| crystal | functional | constant-volume specific heat capacity at 298 K [J/g·K] |
|---|---|---|
| orthorhombic perovskite GdRhO3 | ML-r²SCAN | 0.317 |